Estimated by a model fitted to DFT

| Formula | Case | Theory | Result |
|---|---|---|---|
| baddeleyite-type HfO2 | Na_Hf-Zr_Hf pair | ML-predicted HSE06 | binding energy for Na_Hf(+1) + Zr_Hf(0) → Na_Hf–Zr_Hf(+1) -0.1 eV |
| silicon | O_Si-C_i pair | surrogate HSE06 | stabilization energy of the pair in O_Si(0) + C_i(0) → O_Si–C_i(0) 3.1 eV |